Estimated by a model fitted to DFT

{"formula": "TiO2", "sg": "I41/amd", "case": "Mo migration by the vacancy mechanism, anatase, on Ti's site, paired with a vacancy of Ti, charge -2", "xc": "ML-r2SCAN", "migration barrier [eV]": 2.65}
{"formula": "GeO2", "sg": "P3121", "case": "interstitial Fe in charge state 0, α-quartz", "xc": "ML-predicted r2SCAN", "energy barrier for diffusion (excluding formation) [eV]": 0.41}
{"formula": "SnO2", "sg": "P42/mnm", "case": "migration of interstitial Br, rutile, charge -1", "xc": "ML-predicted HSE06", "migration barrier [eV]": 0.34}
{"formula": "HfSiO4", "case": "Se_int^+2, zircon-type", "xc": "ML-predicted HSE06", "migration energy [eV]": 1.16}
{"formula": "SiC", "case": "mobile interstitial N in charge state -1, 3C", "xc": "ML-predicted HSE06", "migration barrier [eV]": 2.53}
{"formula": "zinc-blende ZnSe", "case": "Ti on interstitial sites, q = 0", "xc": "ML-r2SCAN", "migration barrier [eV]": 1.14}
{"formula": "Y2O3", "case": "As_O–V_O pair carrying total charge +1, bixbyite", "xc": "ML-estimated HSE06", "diffusion barrier [eV]": 2.26}
{"formula": "CoSi2", "sg": "Fm-3m", "case": "Ca on the Co site paired with a Co vacancy, fluorite-type", "xc": "estimated r2SCAN", "hopping barrier for long-range diffusion [eV]": 2.68}